None of the values below was calculated or measured; each is a machine-learned estimate of what the named method would yield. Some random noise has been added.

For the neutral binding energy (referenced to the two isolated neutral defects, positive if pairing is favoured) for a defect pair in BeO (P63mc) with an extra Fe atom between lattice sites next to P at a site normally held by O, the surrogate HSE06 value is about 6.0 eV.
As for the first-neighbour pair formed by a single Ag interstitial and Si at a site normally held by O in rutile GeO2 (remark: all defects neutral), the binding energy with surrogate HSE06 comes out at about 3.07 eV.
Within surrogate HSE06, the neutral complex binding energy for a defect pair in tetragonal SrTiO3 with the Cu interstitial next to the S_i defect comes to about 2.4 eV.
With the surrogate HSE06 functional, the pair binding strength (energy by which the neutral pair lies below its separate neutral constituents) for zinc-blende ZnSe containing Sr at a site normally held by Zn and the C-on-Zn substitution as nearest neighbours works out to 1.1 eV.
Surrogate HSE06 puts the defect-pair binding energy for rhombohedral LaAlO3 containing Bi at a site normally held by La and one Co atom in place of a host Al atom as nearest neighbours (remark: all defects neutral) at 0.77 eV.
In the case of the Zr vacancy with Zn at an interstitial site as its nearest neighbour in ZrO2, the pair stabilization energy (energy saved by combining two neutral defects into a neutral complex) from surrogate HSE06 is about 8.7 eV.
Method: surrogate HSE06; property: neutral-state binding energy; structure: vanadium substituting for W in the first coordination shell of an extra Fe atom on the monolayer in monolayer WS2; value: 2.3 eV.
Property: defect-defect binding energy; system: one Ti atom in place of a host Zn atom as a nearest neighbour of an empty S lattice site in zinc-blende ZnS (remark: all defects neutral); surrogate HSE06 value: about 2.0 eV.
In the surrogate HSE06 description of S occupying one O site adjacent to the W_i defect in rutile GeO2 (remark: all defects neutral), the pair binding energy is 0.52 eV.
Surrogate HSE06 | one Te atom in place of a host O atom in the first coordination shell of Se occupying one O site in rutile TiO2 | binding energy (separated minus paired, all defects neutral) | 0.8 eV
The surrogate HSE06 binding energy (separated minus paired, all defects neutral) for the first-neighbour pair formed by the Sc-on-Zr substitution and Ag on the Zr sublattice in HfZrO4 (Pc) is about 0.3 eV.
System: the O monovacancy as a nearest neighbour of the Cr-on-Sn substitution in rutile SnO2; functional: surrogate HSE06; neutral binding energy (referenced to the two isolated neutral defects, positive if pairing is favoured): 1.5 eV.
